Ca₂AlRhO₅ (calcium aluminum rhodium oxide) (Cmc2₁)
functional: ML-r2SCAN
average lattice thermal conductivity κ_L at 300 K without isotope scattering (Boltzmann transport equation, r2SCAN): 7.0 W/m-K

Cs₃InBiAs (cesium indium bismuth arsenide) (Ima2), calculated at 300 K
functional: ML-r2SCAN+rVV10
monoisotopic lattice thermal conductivity: 0.33 W/m-K

Ba₆ThO₈ (barium thorium oxide) (Fm-3m)
functional: ML-r2SCAN
average lattice thermal conductivity κ_L at 300 K without isotope scattering (Boltzmann transport equation, r2SCAN): 1.59 W/m-K

In4AlP5 (I-4), temperature: 300
functional: ML-r2SCAN
average lattice thermal conductivity κ_L at 300 K without isotope scattering (Boltzmann transport equation, r2SCAN): 33 W/m-K

Sr₅OTe₄ (I-4m2), calculated at 300 K
functional: ML-r2SCAN
monoisotopic lattice thermal conductivity: 1.55 W/m-K

Na₆Sc₆WO₁₅ (sodium scandium tungsten oxide) (P-1)
functional: ML-r2SCAN
average lattice thermal conductivity κ_L at 300 K without isotope scattering (Boltzmann transport equation, r2SCAN): 3.7 W/m-K

Rb₂LiTaO₄ (rubidium lithium tantalum oxide) (R32), calculated at 300 K
functional: ML-r2SCAN
monoisotopic lattice thermal conductivity: 0.78 W/m-K

MgAl2SnN4 (I-42m)
functional: ML-r2SCAN+rVV10
average lattice thermal conductivity κ_L at 300 K without isotope scattering (Boltzmann transport equation, r2SCAN): 75 W/m-K

SrCdSeS (P3m1)
functional: ML-r2SCAN
average lattice thermal conductivity κ_L at 300 K without isotope scattering (Boltzmann transport equation, r2SCAN): 2.66 W/m-K

Ba₂MoF₈ (barium molybdenum fluoride) (C2/m), calculated at 300 K
functional: ML-r2SCAN+U
monoisotopic lattice thermal conductivity: 1.38 W/m-K

Ac(OH)₂Cl (P2₁/m), calculated at 300 K
functional: ML-r2SCAN
monoisotopic lattice thermal conductivity: 3.3 W/m-K

TmZnAsO (P4/nmm)
functional: ML-r2SCAN
average lattice thermal conductivity κ_L at 300 K without isotope scattering (Boltzmann transport equation, r2SCAN): 5.2 W/m-K

AgGa₂PSe₂ (I-4m2), calculated at 300 K
functional: ML-r2SCAN+rVV10
monoisotopic lattice thermal conductivity: 1.72 W/m-K

ordered Mg₀.₂₅Cd₀.₇₅S (P-4m2), calculated at 300 K
functional: ML-r2SCAN+rVV10
monoisotopic lattice thermal conductivity: 8.0 W/m-K

SbMgBr₂ (P-1), temperature: 300
functional: ML-r2SCAN+rVV10
average lattice thermal conductivity κ_L at 300 K without isotope scattering (Boltzmann transport equation, r2SCAN): 1.63 W/m-K

Ba₂LuSbO₆ (C2/m), calculated at 300 K
functional: ML-r2SCAN
monoisotopic lattice thermal conductivity: 2.49 W/m-K

Ca₃CeY₂Si₁₁Ge₄O₁₃ (R-3m), temperature: 300
functional: ML-r2SCAN
average lattice thermal conductivity κ_L at 300 K without isotope scattering (Boltzmann transport equation, r2SCAN): 7.5 W/m-K

Zr6PdI12 (R-3)
functional: ML-r2SCAN
average lattice thermal conductivity κ_L at 300 K without isotope scattering (Boltzmann transport equation, r2SCAN): 0.64 W/m-K

AgInGa4Te8 (Fdd2), at 300 K
functional: ML-r2SCAN+rVV10
monoisotopic lattice thermal conductivity: 1.55 W/m-K

FeSO₄ (Cmcm), calculated at 300 K
functional: ML-r2SCAN+U
monoisotopic lattice thermal conductivity: 5.5 W/m-K

NaSnP (sodium tin phosphide) (P6₃mc), calculated at 300 K
functional: ML-r2SCAN+rVV10
monoisotopic lattice thermal conductivity: 4.2 W/m-K

AgBO₂ (Fmm2), calculated at 300 K
functional: ML-r2SCAN
monoisotopic lattice thermal conductivity: 2.18 W/m-K

GaTaO4 (P21/c), temperature: 300
functional: ML-r2SCAN
average lattice thermal conductivity κ_L at 300 K without isotope scattering (Boltzmann transport equation, r2SCAN): 6.4 W/m-K

BaMg2Ti2O7 (Imm2), at 300 K
functional: ML-r2SCAN
monoisotopic lattice thermal conductivity: 5.6 W/m-K

Sr₂AgCuSe₂F₂ (P-4m2), calculated at 300 K
functional: ML-r2SCAN
monoisotopic lattice thermal conductivity: 1.14 W/m-K

MnGa₂TeO₈ (Cmmm), calculated at 300 K
functional: ML-r2SCAN+U
monoisotopic lattice thermal conductivity: 23.0 W/m-K

Ta₆Ga₁₄ClO₂₆F (P-3), calculated at 300 K
functional: ML-r2SCAN+U
monoisotopic lattice thermal conductivity: 4.5 W/m-K

ordered Na₂.₂₅Li₀.₇₅BS₃ (Pnma)
functional: ML-r2SCAN
average lattice thermal conductivity κ_L at 300 K without isotope scattering (Boltzmann transport equation, r2SCAN): 0.60 W/m-K

Mg2Ge2SbAs3 (C2)
functional: ML-r2SCAN
average lattice thermal conductivity κ_L at 300 K without isotope scattering (Boltzmann transport equation, r2SCAN): 10.2 W/m-K

CuTaF8 (R-3), at 300 K
functional: ML-r2SCAN
monoisotopic lattice thermal conductivity: 2.79 W/m-K

Ge₃N₄ (R-3m)
functional: ML-r2SCAN
average lattice thermal conductivity κ_L at 300 K without isotope scattering (Boltzmann transport equation, r2SCAN): 58 W/m-K

ZnCd₇Ag₂GeTe₉S₂ (C2/c)
functional: ML-r2SCAN
average lattice thermal conductivity κ_L at 300 K without isotope scattering (Boltzmann transport equation, r2SCAN): 0.71 W/m-K